formula  space group  case  method  ionization energy [eV]
monoclinic CsGeNbO5  C2/c, No. 15  (110) surface  ML-r2SCAN  5.51
Ba3(BO3)2  Pnnm  (011) surface  ML-r2SCAN  3.92
orthorhombic Ba2HOI  Cmme, No. 67  (111) surface  ML-r2SCAN  4.55
SnGeSe2S2  P-1  (011) surface  ML-r2SCAN+rVV10  6.30
LiAlSnS4  I-4  (100) surface  ML-r2SCAN  6.62
trigonal Ba2SI2  P-3c1, No. 165  (0001) surface  ML-r2SCAN+rVV10  6.83
monoclinic C17H15ClO2  P21, No. 4  (10-2) surface  ML-r2SCAN+rVV10  5.36
monoclinic Be3P2O8  C2, No. 5  (10-1) surface  ML-r2SCAN  7.96
SnOS  P21/c  (100) surface  ML-r2SCAN  6.94
monoclinic YBi7S12  P21/m, No. 11  (10-1) surface  ML-r2SCAN+rVV10  5.34
Ba6Co7F26  Cm  (010) surface  ML-r2SCAN+U  5.55
trigonal Mg7Cu2B4N12  P3c1, No. 158  (10-12) surface  ML-r2SCAN  3.93